Q: What does ML-r²SCAN+rVV10 with HSE06 band edges give for Ni (111)/LaScO₃ (100)?
A: The n-type Schottky barrier height is 2.4 eV.

Q: What does ML-r²SCAN+rVV10 with HSE06 band edges give for Rh (001)/YTaO₄ (010)?
A: The n-type Schottky barrier height is 1.6 eV.

Q: What does ML-r²SCAN+rVV10 with HSE06 band edges give for Ni (001)/diamond-type C (001)?
A: The n-type Schottky barrier height is 4.4 eV.

Q: What does ML-r²SCAN+rVV10 with HSE06 band edges give for Mo (110)/MgSiN₂ (010)?
A: The n-type Schottky barrier height is 2.6 eV.

Task: estimate the ML-r²SCAN+rVV10 with HSE06 band edges result for Sn (100)/MgO (110).
Answer: n-type Schottky barrier height 2.9 eV

Task: estimate the ML-r²SCAN+rVV10 with HSE06 band edges result for Ru (0001)/Ca-terminated CaTiO₃ (010).
Answer: n-type Schottky barrier height 1.1 eV

Task: estimate the ML-r²SCAN+rVV10 with HSE06 band edges result for Au (111)/LaAlO₃ (112̄0).
Answer: n-type Schottky barrier height 2.1 eV

Q: What does ML-r²SCAN+rVV10 with HSE06 band edges give for Pt(001) on YF3(001) (β-YF3 structure)?
A: The n-type Schottky barrier height is 5.4 eV.